Estimated by a model fitted to DFT

We ran ML-estimated HSE06 hybrid DFT on the Ge_{Sn}-H_{i} associate in rutile SnO2 (P42/mnm) and found that its binding energy (isolated defects minus complex) for neutral pair from neutral constituents is 0.21 eV. We ran surrogate HSE06 hybrid DFT on the Mg_{B}-Y_{B} associate in hexagonal BN (remark: shallow levels aren't counted) and found that its (2+/+) double donor level above the valence band is 0.21 eV.